Calculated results with some random noise added

Crystal; Space group; System; Method; Remark; Result
monoclinic HfO₄Zr; Pc; Ga_Hf-Sc_Hf associate, modeled as an ordered alloy; approximate HSE; -; association energy for Ga_Hf′ + Sc_Hf′ ⇌ (Ga_Hf–Sc_Hf)′′ (> 0 is attractive) -0.12 eV
wurtzite GaN; -; Sbᵢ diffusion, +3 charge state; approximate r²SCAN; In r2SCAN another form that isn't compact lies up to 0.1 eV below the one that the barrier counts from; migration barrier within the (0 0 1) plane 1.37 eV
w-AlN; -; B_Al-V_N associate; approximate HSE; B_Al–v_N can rearrange into a lower defect; trap level E_t − E_v (0/+) 4.65 eV
orthorhombic N₂OSi₂; Cmc2₁; F_O-P_Si associate; approximate HSE; -; trap depth E_c − E_t (+/2+) 4.39 eV
sapphire (Al₂O₃); -; La_Al-Ti_Al associate; approximate HSE; -; trap depth E_c − E_t (0/+) 3.87 eV
monoclinic HfO2; P21/c; C on O's site next to Lu on Hf's site; approximate HSE; -; association energy for C_O•••• + Lu_Hf′ ⇌ (C_O–Lu_Hf)••• (> 0 is attractive) 1.08 eV
4H-CSi; -; Mnᵢ diffusion, +1 charge state; approximate r²SCAN; "The lowest form's or the saddle's largest moves, in the smaller cell and then in HSE06, add up to over 0.8 Å, so HSE06's value is less sure; At the highest saddle the closed shell isn't the lowest electronic state; If the spin changes on the way, to 2 unpaired electrons, the barrier in r2SCAN in the smaller cell could be as low as 3.01 eV; If the spin changes on the way, to 4 unpaired electrons, the barrier in r2SCAN could be as low as 2.41 eV; If the spin changes on the way, to 4 unpaired electrons, the barrier in HSE06 could be as low as 2.28 eV"; migration barrier within the (0 0 1) plane 2.98 eV
alpha-Ge; -; As_Ge-V_Ge associate; approximate HSE; -; association energy for As_Ge• + V_Ge′′′ ⇌ (As_Ge–V_Ge)′′ (> 0 is attractive) 1.46 eV